Formula & Space group & Method & Refractive index n$_c$ at 589 nm \\
\hline
Sc$_6$SO$_{12}$ & R$\bar{3}$, rhombohedral & ML-r2SCAN shifted to the HSE06 gap & 2.0 \\